Within ML-r²SCAN, of the electrons alone, at long wavelengths, orthorhombic Ca3In2S6 in Pmc21 is found to have a birefringence magnitude of 0.068.
BaSiGe3O9 in P222 was studied in ML-r²SCANh, of the electrons alone, at long wavelengths, where its birefringence magnitude equals 0.010.
monoclinic CaGe2S5 in C2/c was studied in ML-r²SCANh, of the electrons alone, at long wavelengths, where its birefringence magnitude equals 0.127.
orthorhombic CaGa2S4 in Cccm was studied in ML-hybrid DFT (HSE06), where its birefringence magnitude equals 0.246.
Within ML-DFT (r2SCAN), LaYP2PbO10 in P-1 is found to have a birefringence magnitude of 0.083.
tetragonal CaGeF4 in I4/mcm was studied in ML-DFT (r2SCAN), where its birefringence magnitude equals 0.019.
Within ML-r²SCAN, of the electrons alone, at long wavelengths, In3AlP4 in I-42m is found to have a birefringence magnitude of 0.008.
Within ML-hybrid DFT (HSE06), tetragonal Li2CaSnTe4 in I-42m is found to have a birefringence magnitude of 0.057.
CsCa(N3)3 in C2/c was studied in ML-DFT (r2SCAN), where its birefringence magnitude equals 0.371.
triclinic AgTaO3F in P-1 was studied in ML-r²SCAN and HSE06, where its birefringence magnitude equals 0.662.
Within ML-HSE06, on the structure from r²SCAN, of the electrons alone, at long wavelengths, orthorhombic Sr2Te2O7 in Cmc21 is found to have a birefringence magnitude of 0.172.
triclinic Sn2SiO6 in P-1 was studied in ML-r²SCANh, of the electrons alone, at long wavelengths, where its birefringence magnitude equals 0.079.